Compound & Method & Remark & Energy of formation from the elements [eV atom⁻¹] \\
\hline
amorphous La62N38 at 2.564 g/cm³ & ML-r²SCAN+rVV10 & a learned potential made the glass & -0.98 \\